Values estimated by a neural network for known or invented materials (not first-principles results).

crystal, method, density [g/cm3]
Si0.75La0.25O1.458N0.278 glass, an ML model of a learned potential, 3.5